| Compound | Space group | System | Method | Remark | Result |
|---|---|---|---|---|---|
| Y/Ti-doped SiO2 glass (12 cation % Y and 8 cation % Ti) | - | - | an ML model of a learned potential | - | density 2.54 g/cm³ |
| amorphous (SiO2)0.697(Y2O3)0.124(MgO)0.18 | - | - | ML-DFT (r2SCAN) | a learned potential made the glass | formation energy -3.12 eV/atom |
| Fe2Os3Pd3 | P4mm | - | ML-DFT (r2SCAN) | - | bulk modulus 241 GPa |
| amorphous Hf86Ti9Zr5 oxide | - | - | ML-r2SCAN with HSE06's shift | a learned potential made the glass; this method failed a lab check | predicted Tauc gap 4.46 eV |
| GaAl2N3 | Cm | Fe incorporated on the Al sublattice (Fe_{Al}) | ML-r2SCAN with HSE06 band edges | further charges may be stable | transition level above valence band (0/-1) 3.51 eV |
| CaMnBr4 | C2/m | - | ML-r2SCAN+U+rVV10 | - | mean electron effective mass 1.37 m_e |
| Cd14SnSe16 | Cm | Se migration by the vacancy mechanism, charge: -2, path: the easiest | ML-HSE06 on a learned potential's paths | - | migration barrier 1.07 eV |
| RbCaSbO4 | C2 | (100) face | ML-r2SCAN+U | - | ionization energy 3.98 eV |
| amorphous SnO2–Ga2O3–In2O3 (60.1 mol% SnO2, 28.7 mol% Ga2O3, 11.2 mol% In2O3) | - | - | ML-r2SCAN+rVV10 | a learned potential made the glass | Young's modulus 126 GPa |
| FeMoCl6 | P-31c | migration of the Cl vacancy, ion charge: -1, path: the easiest | ML-r2SCAN+U+rVV10 on a learned potential's paths | - | migration barrier 0.83 eV |
| K7O2I2Br | I4/mmm | (105) face, from the bulk band edges | ML-hybrid DFT (HSE06) | - | ionization energy 2.81 eV |
| boron | Fd-3m | substitutional Be impurity (Be_{B}) | ML-DFT (r2SCAN) | further charges may be stable | transition level above valence band (0/-1) 0.53 eV |
| Cs4Lu2Rh2PbO10 | P2 | - | ML-DFT (r2SCAN) | - | mean electron effective mass 1.65 m_e |
| CaY2Ag6 | P6/mmm | - | ML-DFT (r2SCAN) | - | phonon-limited resistivity at 300 K 19.8 μΩ cm |
| Os(0001) on Mo-terminated rhombohedral MoB2-type MoB2(0001) | - | - | ML-r2SCAN+rVV10 | this method failed a lab check | work of separation 5.97 J/m² |
| C3N4 | C2/m | (201) surface, from the bulk band edges | ML-DFT (r2SCAN) | - | ionization energy 7.54 eV |